A fitted model's guesses for known or invented materials (not calculations).

| Crystal | Symmetry | Case | Functional | Remark | Result |
|---|---|---|---|---|---|
| Mo(111)–monolayer ZrS₂ interface | - | - | ML-r2SCAN+rVV10 | - | unrelaxed work of adhesion 2.6 J m-2 |
| amorphous Al₂₃Te₁₀Zr₄.₁O₆₂.₈ | - | - | ML-r2SCAN meta-GGA | a learned potential made the glass | total dielectric constant (electronic + ionic) 12 |
| Fm-3m VN(100) on I-42d CuAlTe2(110) | - | - | ML-r2SCAN+rVV10 | this method failed a lab check | work of separation (WoS) 0.7 J m-2 |
| amorphous As58Mg42 oxynitride with 32% N | - | - | ML-r2SCAN meta-GGA | a learned potential made the glass | energy of formation (E_form) -1.8 eV per atom |
| amorphous Ga₂₁Zr₁₅.₈O₆₃.₂ | - | - | ML-r2SCAN meta-GGA | a learned potential made the glass | total dielectric constant (electronic + ionic) 16 |
| Hg3ZnS4 | I-42m | Ag on Hg's site, in the growth that favours it most | ML-r2SCAN+rVV10 with HSE06 band edges | further charges may be stable | defect formation energy at mid-gap 0.5 eV |
| AlAs(110) covered by IrGe | - | - | ML-r2SCAN meta-GGA | - | interface energy per unit area 0.9 J m-2 |
| Al₀.₄₃₇₅In₀.₅₆₂₅P/GaP₀.₆₈₇₅As₀.₃₁₂₅ heterojunction (substrate: GaAs(110)) | - | - | ML-HSE06 + spin-orbit coupling | this method failed a lab check | electron barrier from In₀.₅₆₂₅Al₀.₄₃₇₅P into GaAs₀.₃₁₂₅P₀.₆₈₇₅ 0.0 eV |
| ordered In₀.₇₅Ga₀.₂₅Sb | P4̄3m | interstitial Cu atom | an ML model of the study of a defect (r2SCAN+rVV10, against HSE06's band edges) | further charges may be stable | formation energy of the defect with the Fermi level at mid-gap, under growth conditions that favour it 0.9 eV |
| IO₃Rb | I2₁3 | - | ML-r2SCAN meta-GGA | - | electronic dielectric constant 3.0 |
| In₀.₂₅Al₀.₆₈₇₅Ga₀.₀₆₂₅As₀.₄₃₇₅P₀.₅₆₂₅/In₀.₁₂₅Al₀.₄₃₇₅Ga₀.₄₃₇₅P heterojunction (substrate: In₀.₃₇₅Al₀.₆₂₅As(001)) | - | - | ML-HSE06 + spin-orbit coupling | this method failed a lab check | electron barrier from In₀.₂₅Al₀.₆₈₇₅Ga₀.₀₆₂₅As₀.₄₃₇₅P₀.₅₆₂₅ into In₀.₁₂₅Al₀.₄₃₇₅Ga₀.₄₃₇₅P -0.1 eV |
| Mg(0001)/A-type sesquioxide-structured La₂O₃(0001) | - | - | ML-r2SCAN+rVV10 with HSE06 band edges | - | Schottky barrier to the conduction band 1.2 eV |
| AtCs₂FeO₆ | C2/m | - | ML-r2SCAN+U | - | hole effective mass mp* 8 mₑ |
| O₉Sr₃Ta₂Zn | P3̄m1 | antisite Sr on the Zn sublattice, at the chemical potential limit most favorable to the defect | ML-r2SCAN with HSE06 band edges | further charges may be stable | defect formation energy at mid-gap 2.3 eV |
| amorphous Ga8S92 | - | - | ML-HSE06 hybrid DFT | a learned potential made the glass | predicted band gap excluding tail states 2.8 eV |
| Ir(111) on Al-ended Nb2AlC(0001) (211 MAX structure) | - | - | ML-r2SCAN+rVV10 | this method failed a lab check | interfacial cleavage energy 5.0 J m-2 |